Surrogate-model predictions for possibly hypothetical materials (not simulated directly).

Al(001) on a Hf-terminated orthorhombic perovskite-structured SrHfO$_3$(010) substrate by ML-r2SCAN+rVV10 (remark: this method failed a lab check) → work of adhesion (capped at twice the metal surface energy) 1.18 J m-2
CuZn(110) on MoN(10−10) (δ-MoN structure) by ML-r2SCAN+rVV10 (remark: this method failed a lab check) → work of adhesion (capped at twice the metal surface energy) 1.93 J m-2